Formula, Symmetry, Functional, Surface formation energy [J/m²]
OsNb2Hf (111), Fm-3m, ML-DFT-r2SCAN, 2.50
FeYLa2Sr (001), P4/mmm, ML-DFT-r2SCAN, 0.65
Pd2Ni2Ga6Zr3 (100), I4mm, ML-DFT-r2SCAN, 1.63
ordered Mg0.5Hg0.5SiSb2 (103), I-4, ML-DFT-r2SCAN, 0.52
InRu2La5 (312), I4/mcm, ML-DFT-r2SCAN, 0.78
Ir3Nb (10-10), P63/mmc, ML-DFT-r2SCAN, 3.06
YTi2ZrN (001), Cmcm, ML-DFT-r2SCAN, 1.71
In2GeTe (001), I-42d, ML-r2SCAN+rVV10, 0.70